Machine-learning estimates, not calculations

Ag on Si's site next to P on Si's site in zinc-blende SiGe [F-43m] (an ordered alloy) was studied in ML-estimated HSE06 hybrid DFT, where its binding energy for Ag_Si^{×} + P_Si^{•} -> (Ag_Si–P_Si)^{•} (positive = bound) equals 0.17 eV.
Within ML-HSE06 hybrid DFT, substitutional lithium on the aluminum site paired with an aluminum monovacancy in 2H-AlN is found to have a binding energy for neutral defects (positive = bound) of 1.26 eV.